Q: What does ML-DFT (r2SCAN) give for Ta14NdLaO38 [P-1, #2] (temperature: 300)?
A: The average lattice thermal conductivity κL at 300 K without isotope scattering (Boltzmann transport equation, r2SCAN) is 3.14 W m⁻¹ K⁻¹.

Task: estimate the ML-DFT (r2SCAN) result for Sn4AgCs3 [Pmmn, #59] (temperature: 300).
Answer: average lattice thermal conductivity κL at 300 K without isotope scattering (Boltzmann transport equation, r2SCAN) 0.37 W m⁻¹ K⁻¹

Q: What does ML-r2SCAN+rVV10 give for Ag4K7CsSb4 [P-6, #174] (calculated at 300 K)?
A: The lattice thermal conductivity κ_pure of isotopically pure material is 0.63 W m⁻¹ K⁻¹.

Q: What does ML-DFT (r2SCAN) give for CdNa2TeS [Ima2, #46]?
A: The average lattice thermal conductivity κL at 300 K without isotope scattering (Boltzmann transport equation, r2SCAN) is 0.87 W m⁻¹ K⁻¹.

Task: estimate the ML-DFT (r2SCAN) result for Mn2Y2Te5 [Immm, #71].
Answer: average lattice thermal conductivity κL at 300 K without isotope scattering (Boltzmann transport equation, r2SCAN) 1.34 W m⁻¹ K⁻¹

Q: What does ML-r2SCAN+U give for NiAsO3 [P1, #1] (calculated at 300 K)?
A: The lattice thermal conductivity κ_pure of isotopically pure material is 7.1 W m⁻¹ K⁻¹.

Q: What does ML-r2SCAN+rVV10 give for C12H22N2O3S [Pc]?
A: The average lattice thermal conductivity κL at 300 K without isotope scattering (Boltzmann transport equation, r2SCAN) is 1.27 W m⁻¹ K⁻¹.

Q: What does ML-r2SCAN+U give for Fe4Be3Ge3O12S [P-43n, #218] (calculated at 300 K)?
A: The lattice thermal conductivity κ_pure of isotopically pure material is 12.9 W m⁻¹ K⁻¹.

Task: estimate the ML-DFT (r2SCAN) result for C22H30N2O12 [P-1].
Answer: average lattice thermal conductivity κL at 300 K without isotope scattering (Boltzmann transport equation, r2SCAN) 1.48 W m⁻¹ K⁻¹

Task: estimate the ML-DFT (r2SCAN) result for IrVLaO6 [P-31c, #163] (calculated at 300 K).
Answer: lattice thermal conductivity κ_pure of isotopically pure material 2.98 W m⁻¹ K⁻¹

Task: estimate the ML-DFT (r2SCAN) result for Al5Tm3O12 [Pmna, #53].
Answer: average lattice thermal conductivity κL at 300 K without isotope scattering (Boltzmann transport equation, r2SCAN) 7.4 W m⁻¹ K⁻¹

Task: estimate the ML-r2SCAN+rVV10 result for V2ZnO2F8 [C2/m, #12] (calculated at 300 K).
Answer: lattice thermal conductivity κ_pure of isotopically pure material 1.49 W m⁻¹ K⁻¹

Q: What does ML-DFT (r2SCAN) give for Cs5AgSb2 [P42/m]?
A: The average lattice thermal conductivity κL at 300 K without isotope scattering (Boltzmann transport equation, r2SCAN) is 0.316 W m⁻¹ K⁻¹.

Task: estimate the ML-DFT (r2SCAN) result for Sr2NaIO6 [P-42c, #112] (calculated at 300 K).
Answer: lattice thermal conductivity κ_pure of isotopically pure material 1.62 W m⁻¹ K⁻¹

Task: estimate the ML-r2SCAN+rVV10 result for HgSc4Sr2Te6S3 [R3m, #160].
Answer: average lattice thermal conductivity κL at 300 K without isotope scattering (Boltzmann transport equation, r2SCAN) 1.11 W m⁻¹ K⁻¹

Task: estimate the ML-r2SCAN+rVV10 result for Be13Cu2Te14 [P222_1, #17] (temperature: 300).
Answer: average lattice thermal conductivity κL at 300 K without isotope scattering (Boltzmann transport equation, r2SCAN) 4.7 W m⁻¹ K⁻¹